Surrogate-model predictions

[surrogate HSE06] hafnon, HfSiO4, complex of Cd substituting for Si and an extra, interstitial Si atom: binding energy (attraction positive) for Cd_Si(-1) + Si_i(+4) → Cd_Si–Si_i(+3) = 3.07 eV
[estimated HSE06] rutile SnO2, Sr_Sn-V_Sn pair: pair binding energy (Sr_Sn(-2) + v_Sn(0) → Sr_Sn–v_Sn(-2)) = 1.72 eV